Estimates, from a fitted model

Columns: ML-estimated direct gap [electron volts]; ML-estimated shear modulus [GPa]; ML-estimated total thermal conductivity [W/(m K)]; ML-estimated bulk modulus [GPa]
Fe4Ga2O9 (Pbam, no. 55): 2.62, 76, 8.0, 190
SnNCl (R-3m, no. 166): 3.50, 28.1, 9, 40
Rb2AgBiBr4Cl2: 2.93, 8.6, 0.36, 24
LiBiI4: 2.20, 7.7, 0.39, 15
ReNI: 1.22, 34.2, 10, 52
Na9CaZn2N5: 1.93, 27.5, 2.9, 51
K2Na5Cl8O9: 4.96, 9.6, 1.2, 19
Gd0.03Y0.97BiO3: 3.65, 43.7, 1.5, 80
HgCdS2: 1.77, 16.4, 2.0, 56
Si0.0239Sn0.0021Ge0.966Ir0.008: 0.81, 45.3, 10, 73
Ag2ZnGeSe4: 1.48, 16.9, 0.59, 51
Si0.0773Pt0.0067Ge0.891Sn0.025: 0.76, 45.7, 6.6, 75
In2Cu9HgGe3S16: 1.67, 27.8, 1.3, 73
Li2GeS3: 3.77, 17.1, 4.2, 37
BaAgBS3: 2.89, 18.5, 0.74, 39
Sr0.6Cd0.4O: 3.41, 53, 2.7, 100
BaSn0.95Hf0.05O3: 3.75, 101, 7.5, 170
Li2.99Ag0.01Sb: 2.82, 25.5, 3.3, 27